A machine-learned model estimated all of the following values to approximate the stated functional; they are not calculations or measurements. Some random noise has been added.

Property: work of separation (relaxed, with the impurity staying on whichever surface gives the lower energy); system: the NiAl(110)/VSi-ended V3Si(001) (A15 structure) boundary decorated with 3.8e14 Si atoms per square centimetre (remark: this method has passed no lab check, and failed one on pairs that react); ML-r2SCAN+rVV10 value: 2.4 J/m2.
What does ML-HSE06 give for the association energy (energy released on pairing, with all species neutral) of the Ti vacancy and one B atom in place of a host Sr atom on neighbouring sites in SrTiO3 (I4/mcm)? about 5.1 eV.
In the case of the 1NN complex of the Pt-on-Si substitution with Te occupying one N site in β-Si3N4, the binding energy (separated minus paired, all defects neutral) from ML-HSE06 is about 6.2 eV.
Modelling the Ag(111)/rutile-type IrO2(110) junction incorporating a sheet density of 8.6e14 Al atoms per cm² (remark: this method has passed no lab check, and failed one on pairs that react) with ML-r2SCAN+rVV10, one finds that the work of separation (relaxed separated slabs minus the joined interface, per unit area, with the impurity on its preferred side) is 2.34 J/m².
For the defect-defect binding energy of a defect pair in SiGe, ordered as zinc blende (the real alloy is random) with Ta at a site normally held by Ge next to B substituting for Ge (remark: all defects neutral), ML-HSE06 yields about 1.24 eV.
If ML-r2SCAN is used for Ta(110) on HfO2(-111) (baddeleyite structure) with an amount of B equivalent to 0.64 ML trapped beneath the film (remark: not checked against measurements), the resulting work of separation (relaxed, with the impurity staying on whichever surface gives the lower energy) is about 1.1 J/m².
In the ML-r2SCAN description of substitutional B at the plane of contact between amorphous Lu2O3 and Ge(001) (remark: an idealized interface; a learned potential made the glass), the solute segregation energy (energy with the dopant at its preferred interface site less that with it in the semiconductor) is -1.8 eV.
With the ML-r2SCAN+rVV10 functional, the relaxed separation work for an overlayer of Ag(001) on SnO2(101) (rutile structure) with 12.9 atoms/nm² of C at the buried interface (remark: this method failed a lab check: a work of adhesion's change between two substrates) works out to about 0.83 J/m².
In the ML-r2SCAN description of the Rh3Se8/Si(001) heterointerface hosting N on a host lattice site (remark: an idealized interface), the bulk-to-interface segregation energy is -2.4 eV.
ML-HSE06 predicts the incremental interstitial binding energy for an interstitial Cr atom attached to the Mg3V cluster in germanium (remark: all defects neutral) to be 2.5 eV.
In the case of SiGe, ordered as zinc blende (the real alloy is random) containing Sr substituting for Ge and the Sr-on-Si substitution as nearest neighbours, the binding energy (separated minus paired, all defects neutral) from ML-HSE06 is about 2.6 eV.
This section concerns the C interstitial trapped by a cluster of two B substituted next to a vacancy in silicon, whose incremental binding energy (separate cluster and interstitial minus the combined complex, all neutral) in ML-HSE06 is 4.4 eV.
We consider In occupying one Y site in the first coordination shell of the Ru interstitial in bixbyite Y2O3, for which the ML-HSE06 binding energy (energy released when two neutral defects form a neutral pair) is 1.27 eV.
If you need the relaxed work of separation (cost per unit area of detaching the film, with the impurity on the more favourable face) for Rh(111) on Si3N4(0001) (α-silicon nitride structure) with F at a dose of 5.8e14 cm^-2 where the two meet (remark: this method failed its lab check), ML-r2SCAN+rVV10 gives 0.3 J/m².
Note on the Au(001)/rock salt-type NaCl(001) junction incorporating 6.5e14 atoms/cm² of Cl (remark: this method failed a lab check: a work of adhesion's change between two substrates): relaxed work of separation with ML-r2SCAN+rVV10 is 0.5 J/m2.
Here the defect binding energy (pair and separate parts all uncharged, positive means bound) for Mg occupying one Si site as a nearest neighbour of a single C interstitial in Si (Fd-3m) is given by ML-HSE06 as 2.5 eV.
